Estimates, from a fitted model

Columns: ML-estimated band gap [electronvolts]; ML-estimated temperature of fusion [K]; ML-estimated thermal conductivity k [W/m·K]; ML-estimated heat of formation [eV/atom]
KRu(SeO4)2, 2.23 908 2.2 -1.12
Dy<sub>3</sub>Al<sub>0.5</sub>Si<sub>0.7</sub>Ge<sub>0.3</sub>S<sub>7</sub>, 2.56 1567 1.0 -1.83
NaGd<sub>0.97</sub>Y<sub>0.03</sub>O<sub>2</sub>, 5.64 2131 3.3 -3.03
La<sub>2</sub>ScAlO<sub>6</sub>, 5.73 2464 4.2 -3.82
CoCr<sub>0.2</sub>V<sub>0.8</sub>O<sub>4</sub>, 1.44 1346 3.8 -1.84
ordered Si<sub>0.5</sub>Ge<sub>0.5</sub>AlSe<sub>3</sub>, 2.30 1025 1.3 -0.72
ReH<sub>5</sub>C<sub>5</sub>BrSO<sub>4</sub> (P-1, No. 2), 2.60 492 1.8 -0.45
YH37.4W16Br6.6, 2.42 805 5.0 -0.07
Sr<sub>2.97</sub>Ca<sub>0.03</sub>Bi<sub>2</sub>TeO<sub>9</sub>, 2.58 1608 1.0 -2.13
CuGa0.61Al0.39Te2, 1.51 1138 4.1 -0.40
MgO<sub>0.8</sub>S<sub>0.2</sub>, 6.08 2469 11 -2.81
NaPrO<sub>2</sub>, 4.55 2021 3.1 -2.94
I-4 Co0.9Cu0.1Ga2Se4, 1.90 1255 3.0 -0.64
NaTaS<sub>1.6</sub>Se<sub>0.4</sub>O<sub>7</sub>, 3.65 1037 1.7 -2.02
Cs<sub>0.96</sub>K<sub>0.04</sub>EuCl<sub>3</sub>, 2.95 1040 1.0 -2.58
NI3, 1.57 306 1.1 0.35